Calculated results with some random noise added

## HfZrO4 in Pc, Ga migration by the interstitial mechanism, ordered ferroelectric, charge +3
approximate DFT-r2SCAN results
energy barrier for migration along [1 0 0]: 1.93 eV